Estimated by a model fitted to DFT

According to estimated r2SCAN+rVV10, an YSi(001) (Cmcm)/HfW₂(110) (Fd3̄m) junction has an interface separation energy of 3.3 J m-2. At the estimated r2SCAN+rVV10 level, a PtGe₂(110) (Pnnm)/NdTe(100) (Fm3̄m) junction shows an interface separation energy of 1.3 J m-2. According to estimated r2SCAN+rVV10, a Bi₃Se₄(0001) (R3̄m)/V₆C₅(0001) (P3₁12) junction has an interface separation energy of 1.9 J m-2. According to estimated r2SCAN+rVV10, a Ca(001) coating on ζ-Fe2N-structured W₂C(101) (remark: this method has passed no lab check, and failed one on pairs that react) has a work of interfacial separation per unit area of 2.3 J m-2.